Values estimated by a neural network for known or invented materials

SrSnO3–Na0.5K0.5TaO3 heterointerface, (001) orientation, at the in-plane lattice constant of BaSn0.5Ti0.5O3 by an ML model of a dielectric-dependent hybrid + spin-orbit coupling (remark: this method failed a lab check) → electron barrier from the first layer into the second -0.02 eV
LaSc0.75Al0.25O3–Ag0.5K0.5NbO3 heterointerface, (001) orientation, at the in-plane lattice constant of KTaO3 by an ML model of a dielectric-dependent hybrid + spin-orbit coupling (remark: this method failed a lab check) → electron barrier from the first layer into the second -3.24 eV
KNbO3–LaY0.25Sc0.75O3 heterointerface, (001) orientation, at the in-plane lattice constant of GdScO3 by an ML model of a dielectric-dependent hybrid + spin-orbit coupling (remark: this method failed a lab check) → electron barrier from the first layer into the second 3.43 eV
β-Al1.5In0.25Ga0.25O3–β-Al1.25In0.5Ga0.25O3 heterointerface, (001) orientation, at the in-plane lattice constant of β-Ga2O3 by an ML model of a dielectric-dependent hybrid + spin-orbit coupling (remark: this method failed a lab check) → electron barrier from the first layer into the second -0.43 eV
SrSnO3/SrHfO3 on LaInO3(001) by an ML model of a dielectric-dependent hybrid + spin-orbit coupling (remark: this method failed a lab check) → electron barrier from the first layer into the second 2.52 eV
YScO3/LaAl0.5Sc0.5O3 on KNbO3(001) by an ML model of a dielectric-dependent hybrid + spin-orbit coupling (remark: this method failed a lab check) → electron barrier from the first layer into the second -0.29 eV
Sr0.5Ba0.5TiO3–K0.5Ag0.5Nb0.75Sb0.25O3 heterointerface, (001) orientation, at the in-plane lattice constant of KTaO3 by an ML model of a dielectric-dependent hybrid + spin-orbit coupling (remark: this method failed a lab check) → electron barrier from the first layer into the second -0.43 eV
LaInO3–LaLu0.75Al0.25O3 heterointerface, (001) orientation, at the in-plane lattice constant of Ba0.5Pb0.5TiO3 by an ML model of a dielectric-dependent hybrid + spin-orbit coupling (remark: this method failed a lab check) → electron barrier from the first layer into the second 1.77 eV
Pb0.5Ba0.5HfO3–K0.5Ag0.5Ta0.5Nb0.5O3 heterointerface, (001) orientation, at the in-plane lattice constant of La0.5Y0.5ScO3 by an ML model of a dielectric-dependent hybrid + spin-orbit coupling (remark: this method failed a lab check) → electron barrier from the first layer into the second -1.26 eV
CaHfO3–Ag0.5K0.5TaO3 heterointerface, (001) orientation, at the in-plane lattice constant of LaAl0.5Ga0.5O3 by an ML model of a dielectric-dependent hybrid + spin-orbit coupling (remark: this method failed a lab check) → electron barrier from the first layer into the second -2.62 eV
LaLu0.5Ga0.5O3–PbTiO3 heterointerface, (001) orientation, at the in-plane lattice constant of CaHf0.75Ge0.25O3 by an ML model of a dielectric-dependent hybrid + spin-orbit coupling (remark: this method failed a lab check) → electron barrier from the first layer into the second -3.37 eV
BaZrO3–Ba0.5Ca0.5Zr0.25Hf0.75O3 heterointerface, (001) orientation, at the in-plane lattice constant of LaInO3 by an ML model of a dielectric-dependent hybrid + spin-orbit coupling (remark: this method failed a lab check) → electron barrier from the first layer into the second 0.54 eV